Estimates for ideal, clean interfaces

compound & functional & remark & work of separation [J/m2] \\
\hline
Ti2AlC(0001)/CsBr(110) & ML-r²SCAN+rVV10 & this method failed a lab check: work of separation & 0.55 \\
TaRu(101)/CuRhO2(10-14) & ML-r²SCAN+rVV10 & this method failed a lab check: work of separation & 4.33 \\
Cu3Ge(001)/LuRh2(100) & ML-r²SCAN+rVV10 & - & 3.11 \\
Xe(111)/NdAlO3(01-12) & ML-r²SCAN+rVV10 & - & 0.25 \\
LiI(100)/Te(10-10) & ML-r²SCAN+rVV10 & - & 0.21 \\
YbHg(111)/Cu3Al(100) & ML-r²SCAN+rVV10 & - & 2.26 \\
cubic La(100)/Bi2Ru2O7(100) & ML-r²SCAN+rVV10 & - & 5.87 \\
Pnma PtSi(100) on P63/mmc Mg(10-10) & ML-r²SCAN+rVV10 & - & 2.41 \\
Fd-3m HfMo2(100) on Fm-3m CaO(100) & ML-r²SCAN+rVV10 & this method failed a lab check: work of separation & 1.49 \\
TiAl(101)/GeO2(0001) (quartz structure) interface & ML-r²SCAN+rVV10 & this method failed a lab check: a work of adhesion's change between two substrates & 1.34 \\
P-3m1 TiSe2(0001) on R-3m SnSb2Te4(0001) & ML-r²SCAN+rVV10 & this method failed a lab check: work of separation & 0.27 \\
Ti2AlC(0001)/ScB2(0001) & ML-r²SCAN+rVV10 & - & 8.54 \\
BaNb7O9(001)/YF3(010) & ML-r²SCAN+rVV10 & this method failed a lab check: work of separation & 0.79 \\
Ni3Se2(10-11)/BeTe(110) & ML-r²SCAN+rVV10 & this method failed a lab check: work of separation & 0.37 \\
Au(111)/SrMoO3(110) (cubic perovskite structure) interface & ML-r²SCAN+rVV10 & this method has passed no lab check, and failed one on pairs that react & 1.25 \\
TiSe(10-10)/InGaO3(0001) & ML-r²SCAN+rVV10 & this method failed a lab check: work of separation & 1.32 \\